Estimates for ideal, clean interfaces

orthorhombic dinickel silicide (101) on top of trigonal BaMg2P2(0001) / ML-estimated r²SCAN+rVV10 (remark: this method failed a lab check: work of separation) / work of separation 1.73 J/m²
monoclinic Ir4Si5(10-1) on top of tetragonal dititanium nitride (110) / ML-estimated r²SCAN+rVV10 / work of separation 4.52 J/m²
hexagonal magnesium(0001) on top of rhombohedral magnesium titanate (0001) / ML-estimated r²SCAN+rVV10 (remark: this method failed a lab check: work of separation) / work of separation 0.9 J/m²
cubic LaZn(110) on top of cubic ZrMo2(110) / ML-estimated r²SCAN+rVV10 / work of separation 3.15 J/m²
hexagonal sodium arsenide (0001) on top of cubic titanium cobalt antimonide (110) / ML-estimated r²SCAN+rVV10 / work of separation 0.95 J/m²
monoclinic barium bismuthate (010) on top of cubic lead selenide (110) / ML-estimated r²SCAN+rVV10 / work of separation 0.78 J/m²
P-3m1 MgBr2(0001) on Fm-3m K2PdCl6(111) / ML-estimated r²SCAN+rVV10 / work of separation 0.18 J/m²
strontium(001)/O-terminated PtCoO2(0001) / ML-estimated r²SCAN+rVV10 (remark: this method has passed no lab check, and failed one on pairs that react) / work of separation 4.38 J/m²
cubic LiGa(111) on top of cubic HoTl(100) / ML-estimated r²SCAN+rVV10 / work of separation 1.76 J/m²
monoclinic SrBiO3(011) on top of rhombohedral RbDyO2(0001) / ML-estimated r²SCAN+rVV10 / work of separation 0.86 J/m²
tetragonal yttrium pyrogermanate (100) on top of hexagonal indium nitride (0001)A / ML-estimated r²SCAN+rVV10 / work of separation 2.03 J/m²
hexagonal hafnium(10-11) on top of cubic Pd13Te3(100) / ML-estimated r²SCAN+rVV10 / work of separation 4.44 J/m²
cubic BaNbO3(100) on top of cubic germanium(100) / ML-estimated r²SCAN+rVV10 (remark: this method failed a lab check: work of separation) / work of separation 1.98 J/m²
orthorhombic Pd2B(101) on top of orthorhombic bismuth niobate (010) / ML-estimated r²SCAN+rVV10 (remark: this method failed a lab check: work of separation) / work of separation 0.92 J/m²
P4/mmm TiAlN2(110) [rock salt (100)] on Pm-3m LaMg(100) / ML-estimated r²SCAN+rVV10 / work of separation 1.43 J/m²
cubic scandium monosulfide (100) on top of trigonal Sb2Te(0001) / ML-estimated r²SCAN+rVV10 / work of separation 0.68 J/m²
hexagonal chromium aluminum carbide (0001) on top of orthorhombic calcium stannate (100) / ML-estimated r²SCAN+rVV10 (remark: this method failed a lab check: work of separation) / work of separation 3.15 J/m²
hexagonal beryllium(0001) on top of cubic gallium arsenide (111)A / ML-estimated r²SCAN+rVV10 (remark: this method failed a lab check: work of separation) / work of separation 1.18 J/m²
P6/mmm YCu5(10-10) on P63/mmc BN(0001) / ML-estimated r²SCAN+rVV10 (remark: this method failed a lab check: work of separation) / work of separation 0.43 J/m²
cubic lead(100) on top of hexagonal niobium disilicide (10-10) / ML-estimated r²SCAN+rVV10 / work of separation 1.73 J/m²
cubic gold(110) on top of cubic zinc aluminate (110) / ML-estimated r²SCAN+rVV10 (remark: this method failed a lab check: work of separation) / work of separation 0.93 J/m²
P63/mmc Ti3SiC2(10-12) on I-42m Cu2CdSnTe4(001) / ML-estimated r²SCAN+rVV10 (remark: this method failed a lab check: work of separation) / work of separation 1.22 J/m²
cubic thorium mononitride (100) on top of orthorhombic calcium titanate (010) / ML-estimated r²SCAN+rVV10 (remark: this method failed a lab check: work of separation) / work of separation 2.01 J/m²
Ni(001) on Ti-ended Ti2AlN(0001) (211 MAX structure) / ML-estimated r²SCAN+rVV10 (remark: this method has passed no lab check, and failed one on pairs that react) / work of separation 5.88 J/m²
tetragonal tellurium dioxide (101) on top of rhombohedral RbNdSe2(10-14) / ML-estimated r²SCAN+rVV10 / work of separation 0.73 J/m²
hexagonal yttrium disilicide (10-10) on top of cubic SmRh(100) / ML-estimated r²SCAN+rVV10 / work of separation 3.96 J/m²
hexagonal Zr5Si3(0001) on top of cubic Ba3SnO(111) / ML-estimated r²SCAN+rVV10 / work of separation 2.18 J/m²
P4/nmm HfSiS(001) on P-6m2 TaN(11-20) / ML-estimated r²SCAN+rVV10 / work of separation 1.63 J/m²
palladium(111)/WSi-terminated pentatungsten trisilicide (110) / ML-estimated r²SCAN+rVV10 (remark: this method has passed no lab check, and failed one on pairs that react) / work of separation 4.75 J/m²
cubic VIr3(100) on top of cubic lithium orthoniobate (100) / ML-estimated r²SCAN+rVV10 (remark: this method failed a lab check: work of separation) / work of separation 1.39 J/m²
tetragonal Hf3Si2(100) on top of orthorhombic Pd2B(101) / ML-estimated r²SCAN+rVV10 / work of separation 3.76 J/m²
I-43m Pd16S7(110) on F-43m GaSb(110) / ML-estimated r²SCAN+rVV10 (remark: this method failed a lab check: work of separation) / work of separation 1.98 J/m²